formula, method, remark, result
AlSb0.25P0.75/GaAs0.625P0.125Sb0.25 interface on a (001) GaAs substrate, ML-HSE06 + SOC, this method failed a lab check, valence-band edge of AlP0.75Sb0.25 above that of GaAs0.625P0.125Sb0.25 -0.7 eV
Sn0.03125Si0.96875/Ge0.96875Si0.03125 interface on a (001) AlP0.625Sb0.375 substrate, ML-HSE06 + SOC, this method failed a lab check, valence-band edge of Si0.96875Sn0.03125 above that of Si0.03125Ge0.96875 -0.5 eV
MgSe0.8125S0.1875/Cd0.9375Mg0.0625S0.3125Se0.5625Te0.125 interface on a (001) InP substrate, ML-HSE06 + SOC, this method failed a lab check, valence-band edge of MgS0.1875Se0.8125 above that of Cd0.9375Mg0.0625S0.3125Se0.5625Te0.125 -1.0 eV
GaAs/GaP0.6875As0.3125 interface on a (001) GaAs0.5P0.5 substrate, ML-HSE06 + SOC, this method failed a lab check, valence-band edge of GaAs above that of GaAs0.3125P0.6875 0.4 eV
In0.4375Al0.1875Ga0.375As0.625P0.375/Ge interface on a (001) GaAs substrate, ML-HSE06 + SOC, this method failed a lab check, valence-band edge of In0.4375Al0.1875Ga0.375As0.625P0.375 above that of Ge -0.7 eV
Al0.375In0.625As/Ge0.21875Si0.78125 interface on a (001) Si substrate, ML-HSE06 + SOC, this method failed a lab check, valence-band edge of In0.625Al0.375As above that of Si0.78125Ge0.21875 0.3 eV
AlSb0.625P0.375/Al0.375In0.625As interface on a (001) InP substrate, ML-HSE06 + SOC, this method failed a lab check, valence-band edge of AlP0.375Sb0.625 above that of In0.625Al0.375As 0.2 eV
Zn0.375Cd0.625Se/In0.6875Al0.125Ga0.1875As0.5P0.5 on GaAs(110), ML-HSE06 + SOC, this method failed a lab check, valence-band edge of Zn0.375Cd0.625Se above that of In0.6875Al0.125Ga0.1875As0.5P0.5 -0.6 eV
ZnS0.3125Se0.6875/InP on ZnSe(001), ML-HSE06 + SOC, this method failed a lab check, valence-band edge of ZnS0.3125Se0.6875 above that of InP -0.7 eV
Ga0.5625Al0.4375As/MgS interface on a (110) Zn0.9375Cd0.0625Se substrate, ML-HSE06 + SOC, this method failed a lab check, valence-band edge of Al0.4375Ga0.5625As above that of MgS 2.5 eV
In0.1875Ga0.8125As0.3125Sb0.6875/Cd0.9375Mg0.0625S0.3125Se0.5625Te0.125 interface on a (110) GaSb substrate, ML-HSE06 + SOC, this method failed a lab check, valence-band edge of In0.1875Ga0.8125As0.3125Sb0.6875 above that of Cd0.9375Mg0.0625S0.3125Se0.5625Te0.125 1.3 eV
Hg0.25Zn0.75Se0.9375Te0.0625/GaSb0.375As0.625 interface on a (001) InP substrate, ML-HSE06 + SOC, this method failed a lab check, valence-band edge of Hg0.25Zn0.75Se0.9375Te0.0625 above that of GaAs0.625Sb0.375 -0.9 eV
Mg0.8125Hg0.1875S/Cd0.4375Mg0.5625S0.5Se0.5 interface on a (001) GaAs substrate, ML-HSE06 + SOC, this method failed a lab check, valence-band edge of Hg0.1875Mg0.8125S above that of Cd0.4375Mg0.5625S0.5Se0.5 -0.5 eV
CdSe/Zn0.1875Cd0.8125Se0.125Te0.875 interface on a (001) GaSb substrate, ML-HSE06 + SOC, this method failed a lab check, valence-band edge of CdSe above that of Zn0.1875Cd0.8125Se0.125Te0.875 -0.9 eV
In0.4375Ga0.5625As0.5Sb0.5/In0.1875Al0.8125As0.5625Sb0.4375 on In0.81Al0.19As(001), ML-HSE06 + SOC, this method failed a lab check, valence-band edge of In0.4375Ga0.5625As0.5Sb0.5 above that of In0.1875Al0.8125As0.5625Sb0.4375 0.4 eV
Ge0.53125Si0.46875/Si interface on a (110) Si0.875Sn0.125 substrate, ML-HSE06 + SOC, this method failed a lab check, valence-band edge of Si0.46875Ge0.53125 above that of Si 0.3 eV
GaSb/AlSb0.4375As0.5625 interface on a (001) InP substrate, ML-HSE06 + SOC, this method failed a lab check, valence-band edge of GaSb above that of AlAs0.5625Sb0.4375 1.0 eV
ZnTe0.6875S0.3125/Al0.875In0.125As interface on a (001) GaAs substrate, ML-HSE06 + SOC, this method failed a lab check, valence-band edge of ZnS0.3125Te0.6875 above that of In0.125Al0.875As 0.4 eV
Al0.5In0.5As/GaSb0.75As0.25 interface on a (001) InP substrate, ML-HSE06 + SOC, this method failed a lab check, valence-band edge of In0.5Al0.5As above that of GaAs0.25Sb0.75 -0.9 eV
InAs/Al0.25In0.75P interface on a (001) In0.25Al0.75As substrate, ML-HSE06 + SOC, this method failed a lab check, valence-band edge of InAs above that of In0.75Al0.25P 0.8 eV
Ga0.25In0.75As/Al0.25Ga0.75As0.6875Sb0.3125 interface on a (001) In0.3125Ga0.6875Sb substrate, ML-HSE06 + SOC, this method failed a lab check, valence-band edge of In0.75Ga0.25As above that of Al0.25Ga0.75As0.6875Sb0.3125 -0.2 eV
Al0.5625Ga0.4375As0.9375Sb0.0625/AlAs0.3125P0.625Sb0.0625 interface on a (110) GaAs substrate, ML-HSE06 + SOC, this method failed a lab check, valence-band edge of Al0.5625Ga0.4375As0.9375Sb0.0625 above that of AlAs0.3125P0.625Sb0.0625 0.4 eV
In0.25Al0.6875Ga0.0625N/Zn0.875Cd0.125O interface on a (10−10) ZnO substrate, ML-HSE06 + SOC, this method failed a lab check, valence-band edge of In0.25Al0.6875Ga0.0625N above that of Cd0.125Zn0.875O -0.3 eV
In0.5Al0.1875Ga0.3125As/Ga0.5625Al0.4375Sb interface on a (001) GaAs substrate, ML-HSE06 + SOC, this method failed a lab check, valence-band edge of In0.5Al0.1875Ga0.3125As above that of Al0.4375Ga0.5625Sb -0.9 eV